Machine-learning estimates, not calculations

We ran estimated DFT-HSE06 on Ga_{As}-Mg_{Ga} in cubic gallium arsenide and found that its E_bind (neutral defects, positive if bound) is 0.9 eV.

When Fe_{In}-Lu_{In} in bixbyite indium oxide in Ia-3, #206 is calculated with ML-estimated DFT-HSE06, the E_bind ((Fe_{In}–Lu_{In})^{+1} formed from Fe_{In}^{+1} + Lu_{In}^{0}, positive if bound) is 0.11 eV.

We ran ML-DFT-HSE06 on Hf_{Al}-Zn_{La} in rhombohedral perovskite lanthanum aluminate and found that its E_bind ((Hf_{Al}–Zn_{La})^{+2} formed from Hf_{Al}^{+1} + Zn_{La}^{+1}, positive if bound) is 0.3 eV.

We ran ML-predicted DFT-HSE06 on Pd_{Si}-Fe_{i} in diamond cubic silicon and found that its E_bind (EF at the VBM, positive if bound) is 0.3 eV.

We ran ML-estimated DFT-HSE06 on S_{O}-Mn_{i} in beta-gallium oxide in C2/m, #12 and found that its E_bind ((S_{O}–Mn_{i})^{+6} formed from S_{O}^{+4} + Mn_{i}^{+2}, positive if bound) is -1.87 eV.

We ran ML-DFT-HSE06 on Mo_{Zn}-Sr_{Zn} in zinc-blende ZnTe and found that its E_bind ((Mo_{Zn}–Sr_{Zn})^{+1} formed from Mo_{Zn}^{+1} + Sr_{Zn}^{0}, positive if bound) is 0.1 eV.

We ran surrogate DFT-HSE06 on As_{O}-F_{O} in o-hafnium oxide in Pca21, #29 and found that its E_bind (EF at the CBM, positive if bound) is 0.59 eV.

We ran estimated DFT-HSE06 on Fe_{La}-Na_{La} in hexagonal lanthanum oxide and found that its E_bind ((Fe_{La}–Na_{La})^{+2} formed from Fe_{La}^{+2} + Na_{La}^{0}, positive if bound) is 0.52 eV.